Approximate values: calculated results with some random noise added.

The approximate DFT (r2SCAN) functional places the metastable donor level (+/0) above Ev for interstitial C paired with a P substitutional in cubic diamond (carbon) (remark: P_C–C_i(+1) is lower with its parts further apart; P_C–C_i(0) is lower with its parts further apart) at about 1.87 eV.
The value we adopt for the approximate DFT (r2SCAN) E_bind of the vacancy-impurity complex (attractive if > 0) of vacancy-assisted diffusion of substitutional Ti on Rh sites in fcc metallic rhodium (Fm-3m, No. 225) is -0.1 eV.
We report the approximate hybrid DFT (HSE06) partitioning energy (bulk Si0.5Ge0.5 minus bulk Ge) for interstitial sodium at the interface of Si0.5Ge0.5 grown on (001)-oriented germanium (1.55×10¹⁴ per cm²) (remark: the alloy is an ordered stand-in) as -0.1 eV.
The metastable triple acceptor level (2-/3-) below Ec that approximate hybrid DFT (HSE06) assigns to Mg substituting for Hf paired with Al substituting for Hf in HfZrO4 (hafnium zirconate) (Pc, No. 7, an ordered alloy) is about 3.4 eV.
Question: For B substituting for Ga paired with an As-on-Ga antisite defect in zinc-blende gallium(III) arsenide, what is the lowest energy found relative to the nearest-neighbour configuration for defects 5.67 Å apart in charge state +2 in approximate DFT (r2SCAN)? Answer: about -0.14 eV.
The approximate r2SCAN with HSE06 band edges value of the hole injection barrier for the zinc telluride (110)–titanium interface (remark: this method failed a lab check: a barrier's change between two contacts on one III–V crystal; this method failed a lab check: a barrier's change between two nitrides or other such compounds on Si or Ge) is about 1.16 eV.
The approximate hybrid DFT (HSE06) number for the complex binding energy (La_Zr^{-} + Sr_Zr^{0} ⇌ (La_Zr-Sr_Zr)^{-}, positive = bound) of Sr substituting for Zr paired with La substituting for Zr in baddeleyite (zirconium oxide) (remark: the host may rearrange around La_Zr–Sr_Zr(-1); the host may rearrange around Sr_Zr(0)) is 0.84 eV.
In this work, the complex binding energy (V_O^{-} + V_O^{-} ⇌ (V_O-V_O)^{2-}, positive = bound) for the O vacancy paired with the O vacancy in monoclinic zirconium oxide at the approximate DFT (r2SCAN) level is -0.14 eV.
For the FeRu/silica interface (remark: a learned potential made the glass), the work of separation W_sep without relaxation expected from approximate DFT (r2SCAN) is about 1.19 J m⁻².
For the AuIn2 (111)–monolayer tin selenide interface, the approximate r2SCAN+rVV10 ideal work of separation (unrelaxed) is 0.39 J m⁻².
The predicted complex binding energy (neutral pair from neutral constituents, positive = bound) for Y substituting for Sn paired with Y substituting for Sn in α-stannous oxide (P4/nmm, No. 129), using approximate hybrid DFT (HSE06), is 0.2 eV.
If approximate hybrid DFT (HSE06) is used for a H interstitial in cubic scandium(III) oxide, the resulting metastable acceptor level (0/-) above Ev is 2.25 eV.
The approximate r2SCAN+rVV10 with HSE06 band edges band offset CBM(GaS) − CBM(Sb2Te3) for the 2D heterostructure gallium(II) sulfide/antimony telluride is about 1.21 eV.
In the approximate DFT (r2SCAN) description of substitutional B on Ge or Si sites at the Si0.75Ge0.25/Si(001) interface (1.69×10¹⁴ per cm²) (remark: the alloy is an ordered stand-in), the energy for Si-site substitution in the second Si0.75Ge0.25 atomic layer with respect to the main interfacial site is 0.0 eV.
